hexagonal Ca2Mg6Sc3 [P-62m] by ML-DFT-r2SCAN => reflectance at a wavelength of 550 nm 61.3 %
rhombohedral Sr2RhSi [R3m] by ML-DFT-r2SCAN => total solar absorptance of an opaque surface 39.8 %
CoCr2O4(111)/Si(110) junction by ML-r2SCAN+rVV10 => shortest interatomic distance across the interface 1.66 Å
orthorhombic EuRhIn [Pnma] by ML-DFT-r2SCAN => wavelength of the dip in R(λ) 559 nm
monoclinic CoPtSc4S8 [Cm] by ML-r2SCAN and PBEsol+U => maximum g33 over all directions 46 mV m/N
Sc6NiGa5 [Cmmm] by ML-DFT-r2SCAN => modulus of elasticity 101 GPa
La(OH)2Br [P21/m] by ML-r2SCAN+rVV10 shifted to the HSE06 gap => refractive index n (λ → ∞) 1.87
monoclinic Ba3Ca2LaGa6 [Cm] by ML-DFT-r2SCAN => negative ratio of transverse to axial strain 0.247
tetragonal Ag2MgSnSe4 [I-42m] by ML-r2SCAN+rVV10 shifted to the HSE06 gap => long-wavelength refractive-index anisotropy 0.082
triclinic Cs4Na3Os2IO11 [P-1] by ML-r2SCAN+rVV10 => energy separation between the two highest valence bands 0.011 eV
trigonal Ba2LiCu2AgF12 [P-31c] by ML-r2SCAN+U => widest gap in the phonon density of states 29 1/cm
hexagonal Y3Mg2Pd3 [P6_3/mcm] by ML-DFT-r2SCAN => spin-orbit-corrected cohesive energy E_coh 4.23 eV atom⁻¹